Machine-learning estimates for known or invented materials (not calculations):

With ML-HSE06, we obtain for Pb2ZrVO6 (Fmm2) an ε_∞ of 5.28.
With ML-r2SCAN, we obtain for TaTi5Ru4 (C2/m) a predicted bandgap energy of 0.00 eV.
Calculations on Mg2Mn3Ag6Mo2O17 (C2/c) with ML-HSE06 yield a predicted bandgap energy of 2.12 eV.
Calculations on the a-Zr0.7Nb0.3O2.15/In2AsP insulator-semiconductor interface with ML-r2SCAN with hybrid band edges (remark: a learned potential made the glass; this method failed a lab check) yield a conduction band lineup (Zr0.7Nb0.3O2.15 measured from In2AsP) of 2.02 eV.
Calculations on Cs2S (Fm-3m) with ML-r2SCAN+rVV10, quasi-harmonic to first order yield an α_V/3 at room temperature (r2SCAN) of 24.5 ×10⁻⁶ K⁻¹.
Calculations on Ba9Ga10Cu4Ni4 (I-43m) with ML-r2SCAN yield a predicted bandgap energy of 0.00 eV.
Calculations on BaSr2O3 (P-3m1) with ML-r2SCAN yield a static dielectric constant κ of 23.7.
With ML-r2SCAN, we obtain for K2Bi(IO3)5 (Aem2) an ε_∞ of 3.83.
With ML-HSE06, we obtain for 78.9SiO2·14.3Al2O3·6.9TiO2 glass (remark: a learned potential made the glass) a predicted electronic gap counting tail states of 4.76 eV.
Calculations on MoSb14O24 (P1) with an ML model of a calculation of effective masses (r2SCAN on HSE06's structure, without spin-orbit coupling) yield a direction-averaged hole mass of 11.6 mₑ.
With ML-r2SCAN, we obtain for La2Rh4Cu3 (R-3m) a compression modulus of 141 GPa.
Calculations on 62.2SiO2·11.1Al2O3·13.3MgO·13.3TiO2 glass with ML-r2SCAN+rVV10 (remark: a learned potential made the glass) yield a formation energy of -3.04 eV/atom.
Calculations on FeCr4Ga3 (Im-3m) with ML-r2SCAN, quasi-harmonic to first order yield an α_V/3 at room temperature (r2SCAN) of 14.6 ×10⁻⁶ K⁻¹.
Calculations on Sr3SiO5 (Cm) with ML-r2SCAN yield a compression modulus of 82 GPa.
Calculations on ZnCd4S2Se2 (P3m1) (temperature: 300) with ML-r2SCAN yield an isotopically pure average lattice thermal conductivity at room temperature (r2SCAN, BTE) of 3.7 W m⁻¹ K⁻¹.
Calculations on Au(111) deposited on B-type pentoxide-structured Ta2O5(110) with ML-r2SCAN+rVV10 with HSE06 band edges yield an n-type barrier height of 2.71 eV.
With ML-r2SCAN, we obtain for amorphous In17Ti9Ta69Se5 (remark: a learned potential made the glass) a low-frequency dielectric constant of 19.1.
Calculations on Ti7N8 (Fm-3m) with ML-r2SCAN yield an average linear thermal expansion coefficient at room temperature of 8.2 ×10⁻⁶ K⁻¹.
With ML-HSE06+D3, we obtain for Gd4HoInO9 (P1) (remark: 4f levels left out) a predicted bandgap energy of 4.71 eV.
With ML-r2SCAN+rVV10, we obtain for Au(111) deposited on Ti-terminated 312 MAX-structured Ti3SiC2(0001) (remark: this method failed a lab check) a work of interfacial separation per unit area of 4.34 J/m².
Calculations on 66B2O3·19Na2O·15Al2O3 glass with ML-r2SCAN+rVV10 (remark: a learned potential made the glass) yield a formation energy of -2.62 eV/atom.
Calculations on crystalline Ni3W on amorphous HfO2 with 2 O/nm² between them with ML-r2SCAN (remark: a learned potential made the glass; this method failed a lab check) yield an EWF of 4.51 eV.
Calculations on HgY3 (Pm-3m) with ML-revTPSS yield a predicted bandgap energy of 0.00 eV.
With ML-r2SCAN with HSE06 band edges, we obtain for a Hf3Rh5 contact to Si(001), with Ga segregation (remark: this method failed a lab check) an n-type barrier height of 0.58 eV.
With ML-r2SCAN, we obtain for CdAl2Ga4TiO12 (P-1) a formation energy per atom of -2.49 eV/atom.
With ML-r2SCAN+rVV10, we obtain for hexagonal ScB2(10-11) covered by mullite-type Bi2Al4O9(010) (remark: this method failed a lab check) an interface separation energy of 1.69 J/m².
With ML-r2SCAN, we obtain for La4Mn3RuGe4 (P-4m2) a formation energy per atom of -0.68 eV/atom.
Calculations on amorphous Fe41Co24Nb19Si16 with ML-r2SCAN (remark: a learned potential made the glass; the modulus is about 15% above a fully relaxed glass's) yield a Young modulus of 160 GPa.
With ML-HSE06, we obtain for a La3TiN4F(101) slab (Pnma) (from the bulk band edges) an IP of 3.47 eV.
With ML-r2SCAN+rVV10, we obtain for Sr2TeF2 (R-3m) an isotopically pure average lattice thermal conductivity at room temperature (r2SCAN, BTE) of 3.7 W m⁻¹ K⁻¹.
With ML-r2SCAN, we obtain for an YRh2 contact to Si(001), with Sb segregation an interfacial energy γ of -0.41 J/m².
Calculations on 72HfO2·28SrO glass with ML-r2SCAN (remark: a learned potential made the glass) yield a low-frequency dielectric constant of 16.6.